Neural-network predictions.

At the ML-DFT (r2SCAN) level, LiTlZrF$_6$ in P$\bar{3}$1c shows a conduction-band effective mass of 1.79 m_0. At the ML-DFT (r2SCAN) level, CaSiB$_2$S$_6$ in P1 shows a total (electronic + ionic) dielectric constant of 11.2.